Predictions of a model fitted to DFT for known or invented materials (not calculations).

| Compound | Space group | Theory | Imaginary dielectric function ε_2 (interband only) at 3 eV |
|---|---|---|---|
| Ta14TiRu | Cmmm | ML-DFT (r2SCAN) | 16.2 |
| AgAu5 | P6/mmm | ML-DFT (r2SCAN) | 7.47 |
| Ti2TaCo | P4/mmm | ML-DFT (r2SCAN) | 19.0 |
| Ti5Ni2Zn4 | Pbam | ML-DFT (r2SCAN) | 14.2 |